Within ML-r²SCAN, KNa2S4Sb [I-42m, #121] is found to have a mean electron mass of 0.8 electron masses. Within ML-HSE06 + spin-orbit coupling, the junction between Ga0.9375Al0.0625P and Ga0.0625Al0.9375As, strained to InP (001) (remark: this method failed a lab check) is found to have an electron barrier from the first layer into the second of 0.3 eV. AgCsO(001) [Pmma, #51] was studied in ML-r2SCAN+rVV10, where its ionization potential equals 3.0 eV. Cr(110) on PtSi(210) (MnP structure) was studied in ML-r2SCAN+rVV10 (remark: this method failed a lab check), where its work of separation equals 3.5 J/m². amorphous silicon germanium oxide (Ge/(Si+Ge) = 0.31) was studied in ML-r2SCAN+rVV10 (remark: a learned potential made the glass), where its density equals 2.7 g/cm³. Within ML-r2SCAN+rVV10, Vac_Hg (q = 0) in Cd7HgTe8 [F-43m, #216] (Hg-rich) is found to have a defect formation energy of 1.9 eV. amorphous Al68Si32 oxynitride with 17% N was studied in ML-r²SCAN (remark: a learned potential made the glass), where its formation energy equals -2.7 eV/atom. Within ML-r²SCAN, amorphous Ti59Al41 oxide (remark: a learned potential made the glass) is found to have a formation energy of -2.9 eV/atom. Vac_Ag (q = 0) in AgGaTe [P63/mmc, #194] (Ag-rich) was studied in ML-r²SCAN, where its defect formation energy equals -0.2 eV. HfO9Si3Sr [P-6c2, #188] was studied in ML-r²SCAN, where its mean electron mass equals 0.5 electron masses. Ca2ZnAl [Amm2] was studied in ML-r²SCAN, where its bulk modulus equals 36 GPa. a-TiNbSiOx (Ti:Nb:Si = 60:29:11) was studied in ML-r²SCAN (remark: a learned potential made the glass), where its static dielectric constant equals 23. Within ML-r2SCAN with HSE06 band edges, Ni_Nb in magnesium metaniobate [Pbcn, #60] (in the growth that favours it most) (remark: further charges may be stable) is found to have a formation energy with Fermi level in mid gap of 1.5 eV. a-AlSiScOx (Al:Si:Sc = 51:32:17) was studied in ML-HSE06 (remark: a learned potential made the glass), where its estimated gap with tail states equals 5.6 eV. Within an ML model of a dielectric-dependent hybrid + spin-orbit coupling, the junction between β-Ga0.75Al1.25O3 and β-Al0.5In0.25Ga1.25O3, strained to β-Al0.75Ga1.25O3 (010) (remark: this method failed a lab check) is found to have an electron barrier from the first layer into the second of -1.2 eV. the potassium bromide (110)/osmium monosilicide (100) heterojunction was studied in ML-r2SCAN+rVV10 with HSE06 band edges, where its valence offset (film less substrate) equals -3.2 eV.